ML-r²SCAN with HSE06 band edges gives YAg on diamond(001) (remark: this method failed a lab check) an electron barrier of 4.45 eV. ML-r²SCAN with HSE06 band edges predicts that Ir on AlGaN2(0001) (remark: this method failed a lab check) has an electron barrier of 2.75 eV. ML-r²SCAN with HSE06 band edges gives YZn on Si(111) (remark: this method failed a lab check) an electron barrier of 0.25 eV. ML-r²SCAN with HSE06 band edges gives PtAl2 in contact with Si (110), with C segregated at the interface (remark: this method failed a lab check) an electron barrier of 0.69 eV. ML-r²SCAN with HSE06 band edges gives ErAu2 in contact with AlGaN2 (10-10) (remark: this method failed a lab check; 4f levels left out) an electron barrier of 1.73 eV. ML-r²SCAN with HSE06 band edges predicts that TiB in contact with InAs (100) (remark: this method failed a lab check) has an electron barrier of -0.41 eV. ML-r²SCAN with HSE06 band edges predicts that HfNi2Ga in contact with ZnO (000-1) (remark: this method failed a lab check) has an electron barrier of 0.12 eV. ML-r²SCAN with HSE06 band edges gives RhIn in contact with AlGaN2 (000-1) (remark: this method failed a lab check) an electron barrier of 2.87 eV.